compound	method	VBO (Cu3NbS4 − CuBS2) [eV]
P-43m Cu3NbS4(110) on I-42d CuBS2(103)	ML-r²SCAN+rVV10 with HSE06 band edges	-0.04